These calculated values have been blurred a little, so none is exact

crystal & space group & case & theory & remark & result \\
\hline
wurtzite ZnO & - & Mg atom occupying a Zn site beside an Al atom occupying a Zn site & approximate HSE06 & - & energy gain upon Al_Zn(+1) + Mg_Zn(0) → Al_Zn–Mg_Zn(+1) -0.13 eV \\
diamond (C) & - & Al-on-C substitution as a nearest neighbour of P on the C sublattice & approximate HSE06 & - & energy lowering upon pairing, Al_C(-1) + P_C(0) + e⁻ → Al_C–P_C(-2) -1.06 eV \\
GaP & F-43m & interstitial Ru atoms with charge 0, zinc-blende, unpaired electrons: 2 & approximate HSE06 & - & diffusion barrier (in all three dimensions) 0.81 eV \\
ZrO2 & P21/c & N migration by the vacancy mechanism, monoclinic, on O's site, paired with a vacancy of O, charge +1 & approximate r2SCAN & - & hopping barrier for long-range diffusion (within the (1 0 0) plane) 2.35 eV \\
Hf0.5Zr0.5O2 in hafnia's polar orthorhombic form, with Hf and Zr in alternate (001) planes & - & La on Hf's site next to La on Zr's site & approximate HSE06 & - & binding energy (attraction positive) for La_Hf(0) + La_Zr(0) → La_Hf–La_Zr(0) 0.62 eV \\
α-Al2O3 & - & N_O-Zn_Al pair & approximate HSE06 & the host may rearrange around N_O–Zn_Al(+3) & energy released by the reaction N_O(+3) + Zn_Al(0) → N_O–Zn_Al(+3) 1.86 eV \\
wurtzite GaN & P63mc & nearest-neighbor pair of a F_N substitution and F replacing a N atom & approximate HSE06 & - & (+2/0) level measured from the valence band maximum 2.45 eV \\
germanium & - & H interstitial directly beside an empty Ge lattice site & approximate HSE06 & - & transition level above valence band (-1/-2) -0.16 eV \\
zinc-blende SiC & - & B on the Si sublattice immediately neighbouring a single B atom replacing C & approximate HSE06 & - & binding energy for E_F pinned at the conduction band's bottom -0.3 eV \\
GeO2 & P42/mnm & La atom at an interstitial site in charge state +3, rutile & approximate r2SCAN & r2SCAN's barrier changed by -0.31 eV from the smaller supercell to the larger, so it may not be converged in the cell's size; In r2SCAN a form with the displaced host atom further from the guest, or the host further rearranged, lies up to 0.1 eV below the lowest compact form & hopping barrier for long-range diffusion (in all three dimensions) 2.46 eV \\
rhombohedral LaAlO3 & - & F on O's site next to Hf on Al's site & approximate HSE06 & - & binding energy of the pair in charge state +1 -0.57 eV \\
monoclinic HfO2 & - & complex of a single Y atom replacing Hf and a single N atom replacing O at nearest-neighbour separation & approximate HSE06 & - & complex binding energy, N_O(-1) + Y_Hf(-1) → N_O–Y_Hf(-2) -0.67 eV \\
cubic Y2O3 & Ia-3 & H at an interstitial site adjacent to H at an interstitial site & approximate HSE06 & - & binding energy (positive if they attract) (Fermi level at mid-gap) -0.18 eV \\
beta-Si3N4 & - & Ti substituting for Si beside P substituting for Si & approximate HSE06 & - & binding energy (Fermi level at the valence band's top) 0.38 eV \\
rutile SnO2 & - & Ga-on-Sn substitution as a nearest neighbour of the Ga_Sn substitutional defect & approximate HSE06 & - & complex binding energy for total charge 0 0.28 eV \\
wurtzite AlN & P63mc & complex of a missing N atom and a H atom at an interstitial site & approximate HSE06 & - & charge-conserving binding energy for v_N(0) + H_i(-1) → v_N–H_i(-1) 0.68 eV \\